Properties predicted by machine learning for materials that may not exist:

compound & space group & method & remark & highest Γ-point phonon frequency [cm-1] \\
\hline
C17H19N & P-1 & ML-DFT (r2SCAN) & without LO-TO splitting & 3202 \\
KNi2S3 & R-3m & ML-r2SCAN+D4 & without LO-TO splitting & 386 \\
IrCdBa3O6 & C2/c & ML-PBEsol+U & without LO-TO splitting & 588 \\
InScSr2S5 & Cmc21 & ML-DFT (r2SCAN) & without LO-TO splitting & 378 \\
SrHfN2 & P21 & ML-DFT (r2SCAN) & without LO-TO splitting & 777 \\
PdRb2Cl4 & Pmmn & ML-r2SCAN+rVV10 & without LO-TO splitting & 333 \\
InAt & Cmcm & ML-r2SCAN+rVV10 & without LO-TO splitting & 107 \\
Sc2Si2O7 & C2/m & ML-DFT (r2SCAN) & without LO-TO splitting & 1132 \\
NpLi2Cs2Te4 & C2/m & ML-r2SCAN+rVV10 & without LO-TO splitting & 321 \\
KGe2I5 & C2/m & ML-r2SCAN+rVV10 & without LO-TO splitting & 165 \\
TlSc3O6 & R3 & ML-DFT (r2SCAN) & without LO-TO splitting & 622 \\
Li2SnF6 & P42/mnm & ML-r2SCAN0 & without LO-TO splitting & 646 \\
MgCd4Se5 & I-4 & ML-r2SCANh & without LO-TO splitting & 280 \\
YSb & Fm-3m & ML-r2SCAN+rVV10 & without LO-TO splitting & 155 \\
PuYSrO6 & P-31c & ML-r2SCAN+U & without LO-TO splitting & 694 \\
C14H13NO4 & Pc & ML-r2SCAN+U & without LO-TO splitting & 3212 \\
U13Po2B12O44 & I23 & ML-DFT (r2SCAN) & without LO-TO splitting & 1341 \\
Al3F11 & C2/m & ML-DFT (r2SCAN) & without LO-TO splitting & 801 \\
Cd3MgS4 & Amm2 & ML-r2SCAN+rVV10 & without LO-TO splitting & 344 \\
NiNdSbO & P4/nmm & ML-HSEsol & without LO-TO splitting & 433 \\
Ni6CoMgH4O12 & P-1 & ML-r2SCAN+U & without LO-TO splitting & 2848 \\
KTiOF3 & P-1 & ML-r2SCANh & without LO-TO splitting & 866 \\
Sn2CaK2Te4 & R-3m & ML-r2SCAN+rVV10 & without LO-TO splitting & 182 \\
CdAu4O7 & Pmn21 & ML-DFT (r2SCAN) & without LO-TO splitting & 684 \\